* B₀.₅₃Ti₀.₄₇O₁.₇₃ glass: ML-DFT (r2SCAN) (remark: a learned potential made the glass) low-frequency dielectric constant 11.9